We used a machine-learned model to estimate what the named method would give for every value below; these are not calculations or measurements. Some random noise has been added.

Note on a gold-on-silicon substitution complexed with a manganese interstitial defect in zinc-blende Si0.5Ge0.5 (long-range-ordered alloy): pair binding energy for neutral pair from neutral constituents (positive = bound) with surrogate HSE is 1.9 eV.
For a cluster of two Mg and two P substituted next to a vacancy in germanium, we find the surrogate HSE total binding energy (energy released on assembling the neutral cluster from isolated neutral defects) to be 4.93 eV.
The surrogate HSE result for the incremental interstitial binding energy of interstitial Hf attached to a vacancy whose nearest neighbours include one As in diamond cubic Si (Fd-3m) (remark: all defects neutral) is 3.81 eV.
The association energy (neutral defects, isolated defects minus complex) that surrogate HSE assigns to La substituting for Si adjacent to a Si-site vacancy in zinc-blende SiGe (ordered alloy phase) is about 3.3 eV.
This section concerns the vacancy-centred CV cluster in diamond cubic silicon after capturing one Ru atom in an interstitial position, whose attachment energy (one extra neutral interstitial joining a neutral cluster, positive if bound) in surrogate HSE is 5.1 eV.
For diamond-cubic Ge (Fd-3m) containing the Zr_i defect attached to a vacancy with two As on neighbouring lattice sites, the sequential binding energy (energy with which the preformed neutral cluster holds one further neutral interstitial) at the surrogate HSE level of theory is 2.5 eV.
Surrogate HSE total binding energy (energy released on assembling the neutral cluster from isolated neutral defects) for a monovacancy with one In and three Te substituted in its first shell in α-Ge: 7.2 eV.
Property: attachment energy (one extra neutral interstitial joining a neutral cluster, positive if bound); system: a vacancy with one Se on neighbouring lattice sites in Si-I with Ag at an interstitial site attached; surrogate HSE value: about 4.3 eV.
In the case of a Sb_Ge-H_Si pair in zinc-blende Si₀.₅Ge₀.₅ (an ordered alloy), the association energy for neutral pair from neutral constituents (energy released on pairing) from surrogate HSE is about 2.2 eV.
In the surrogate HSE description of the Be(Si)–C(Si) pair in zinc-blende Si0.5Ge0.5 (long-range-ordered alloy), the association energy for neutral defects (positive = bound) is 0.1 eV.
The surrogate HSE result for the association energy (neutral pair from neutral constituents, energy released on pairing) of the complex formed by a Mn dopant on a Si site and a Sc interstitial in zinc-blende Si0.5Ge0.5 (F-43m, an ordered alloy) is 2.44 eV.
Next is Vac_Si–W_Ge in zinc-blende SiGe (ordered mixed crystal), where surrogate HSE puts the pairing energy for neutral defects (positive = bound) at 1.8 eV.
The surrogate HSE binding energy of the complex (energy released on pairing) for neutral defects for B on Si's site next to interstitial Ag in diamond cubic Si (Fd-3m) is 1.3 eV.
